Learned estimates of DFT results for known or invented materials (not simulated directly).

ML-DD-RSH-CAM run on tetragonal KBH4, H vacancy (V_H) (remark: further charges may be stable) finished: (0/-) charge transition level above the VBM = 7.9 eV
ML-DD-RSH-CAM run on hexagonal PbK2Si3O9 (No. 176), O vacancy (V_O) (remark: further charges may be stable) finished: (0/-) charge transition level above the VBM = 6.0 eV
ML-r2SCAN+rVV10 with HSE06 band edges run on monoclinic CdAg2GeTe2Se2 (No. 5), Cd vacancy (V_Cd) (remark: further charges may be stable) finished: (0/-) charge transition level above the VBM = 0.1 eV
ML-HSE06 run on BaHf2O5 (C2/m), Ti on Hf's site (remark: further charges may be stable) finished: (0/-) charge transition level above the VBM = 3.9 eV
ML-r2SCAN+rVV10 with HSE06 band edges run on rhombohedral ordered Cd0.5Zn0.5Te0.5Se0.5 (No. 160), N at the Se position (N_Se) (remark: further charges may be stable) finished: (0/-) charge transition level above the VBM = 0.0 eV
ML-HSE06 run on CuInS2 (I-42d), Cu vacancy (remark: further charges may be stable) finished: (0/-) charge transition level above the VBM = 0.1 eV
ML-HSE06 run on BaBiO2Br (Cmcm), As on Br's site (remark: further charges may be stable) finished: (0/-) charge transition level above the VBM = 2.2 eV
ML-r2SCAN with HSE06 band edges run on Be2C (Fm-3m), Li on Be's site (remark: further charges may be stable) finished: (0/-) charge transition level above the VBM = 0.0 eV
ML-r2SCAN+rVV10 with HSE06 band edges run on CdZnSi2P4 (Pc), C on P's site (remark: further charges may be stable) finished: (0/-) charge transition level above the VBM = 0.1 eV
ML-HSE06 run on orthorhombic GaLaO3 (No. 62), Sb at the O position (Sb_O) (remark: further charges may be stable) finished: (0/-) charge transition level above the VBM = 3.5 eV
ML-r2SCAN+rVV10 with HSE06 band edges run on CaMg3Ge8As8 (P1), As vacancy (remark: further charges may be stable) finished: (0/-) charge transition level above the VBM = 0.3 eV
ML-r2SCAN+rVV10 with HSE06 band edges run on rhombohedral Ga4HgAs4S (No. 160), Sn at the As position (Sn_As) (remark: further charges may be stable) finished: (0/-) charge transition level above the VBM = 0.2 eV
ML-HSE06 run on triclinic Zr3ThO8 (No. 1), Th vacancy (V_Th) (remark: further charges may be stable) finished: (0/-) charge transition level above the VBM = 1.6 eV
ML-r2SCAN with HSE06 band edges run on monoclinic Ca2SiO4 (No. 14), Cr at the Ca position (Cr_Ca) (remark: further charges may be stable) finished: (0/-) charge transition level above the VBM = 5.4 eV
ML-DD-RSH-CAM run on hexagonal HfAg2F6 (No. 189), O at the F position (O_F) (remark: further charges may be stable) finished: (0/-) charge transition level above the VBM = 3.9 eV
ML-r2SCAN with HSE06 band edges run on LiHo3GeS7 (P63), S vacancy (remark: further charges may be stable; 4f levels left out) finished: (0/-) charge transition level above the VBM = 2.7 eV
ML-r2SCAN with HSE06 band edges run on BeO (P63mc), C on O's site (remark: further charges may be stable) finished: (0/-) charge transition level above the VBM = 4.3 eV
ML-r2SCAN with HSE06 band edges run on CaMoO4 (C2/m), interstitial Mo (remark: further charges may be stable) finished: (0/-) charge transition level above the VBM = 4.8 eV
ML-HSE06 run on Ba2Si5Sb6As2 (P-3), Sb vacancy (remark: further charges may be stable) finished: (0/-) charge transition level above the VBM = 0.2 eV
ML-r2SCAN+rVV10 with HSE06 band edges run on orthorhombic InMgYSe4 (No. 74), Mg-on-Y antisite (Mg_Y) (remark: further charges may be stable) finished: (0/-) charge transition level above the VBM = 0.2 eV
ML-r2SCAN with HSE06 band edges run on orthorhombic ZnBaS2 (No. 62), Br at the S position (Br_S) (remark: further charges may be stable) finished: (0/-) charge transition level above the VBM = 2.8 eV
ML-r2SCAN+rVV10 with HSE06 band edges run on Ba2BiInSe5 (Cmc21), N on Se's site (remark: further charges may be stable) finished: (0/-) charge transition level above the VBM = 0.3 eV
ML-DD-RSH-CAM run on rhombohedral KAsF6 (No. 166), C at the As position (C_As) (remark: further charges may be stable) finished: (0/-) charge transition level above the VBM = 6.3 eV
ML-r2SCAN+rVV10 with HSE06 band edges run on SnSe (Pnma), Ni on Sn's site (remark: further charges may be stable) finished: (0/-) charge transition level above the VBM = 0.5 eV